Surrogate-model predictions

Crystal & Method & Remark & Work of separation W_sep [J m⁻²] \\
\hline
NaF(100)/SiC₂N₄(110) & ML-predicted r2SCAN+rVV10 & - & 0.14 \\
In(001)/Sr₃SnO(100) & ML-predicted r2SCAN+rVV10 & - & 1.19 \\
LiPd(101̄0)/ThNi₂(101̄0) & ML-predicted r2SCAN+rVV10 & - & 3.5 \\
CuPd(110) on PbF2(110) (fluorite structure) & ML-predicted r2SCAN+rVV10 & this method failed a lab check: a work of adhesion's change between two substrates & 0.73 \\
Pd₂Ge(101̄0)/CaMg₂N₂(101̄1) & ML-predicted r2SCAN+rVV10 & this method failed a lab check: work of separation & 1.69 \\
BaO(001) covered by Ce(001) & ML-predicted r2SCAN+rVV10 & this method failed a lab check: a work of adhesion's change between two substrates & 1.15 \\
Cr₃C(011)/Nb₃Ge(100) & ML-predicted r2SCAN+rVV10 & - & 4.91 \\
P6/mmm NbB2(10-11) on Fm-3m Na2Se(111) & ML-predicted r2SCAN+rVV10 & this method failed a lab check: work of separation & 0.66 \\
Ti₂AlN(0001)/Zr₂Ni(211) & ML-predicted r2SCAN+rVV10 & - & 4.06 \\
TiAl(110)/Pd₃Te₂(021) & ML-predicted r2SCAN+rVV10 & - & 3.08 \\
Nb₃Ge(100)/YB₁₂(100) & ML-predicted r2SCAN+rVV10 & - & 5.34 \\
ScRh₃(100)/YCo₅(101̄0) & ML-predicted r2SCAN+rVV10 & - & 4.16 \\
Zr₂Se(100)/MoO₃(100) & ML-predicted r2SCAN+rVV10 & this method failed a lab check: work of separation & 1.69 \\
P63/mmc Hf(10-10) on R-3m CuInO2(11-20) & ML-predicted r2SCAN+rVV10 & this method failed a lab check: work of separation & 4.25 \\
YFeO₃(110)/cubic GaN(111)A & ML-predicted r2SCAN+rVV10 & - & 2.41 \\
NdMg₂(110)/Pt₂Ge₃(100) & ML-predicted r2SCAN+rVV10 & - & 2.99 \\
Cmcm TaB(010) on P63/mcm Zr5Si3(10-10) & ML-predicted r2SCAN+rVV10 & - & 4.69 \\
HoHg(110)/CeO₂(111) & ML-predicted r2SCAN+rVV10 & this method failed a lab check: work of separation & 2.26 \\
P63/mcm Ti5Si3(10-10) on P4/mbm Hf3Ge2(110) & ML-predicted r2SCAN+rVV10 & - & 3.97 \\
Bi₂Ir₂O₇(111)/Pd₂Si(101̄0) & ML-predicted r2SCAN+rVV10 & - & 2.46 \\
TaC(100)/Y₃Al₅O₁₂(100) & ML-predicted r2SCAN+rVV10 & this method failed a lab check: work of separation & 1.05 \\
ZrRh₃(100)/BiInO₃(110) & ML-predicted r2SCAN+rVV10 & this method failed a lab check: work of separation & 1.66 \\
CuSe₂(101)/InP(110) & ML-predicted r2SCAN+rVV10 & this method failed a lab check: work of separation & 0.58 \\
P6/mmm NbB2(0001) on Pm-3m YbHg(111) & ML-predicted r2SCAN+rVV10 & - & 2.83 \\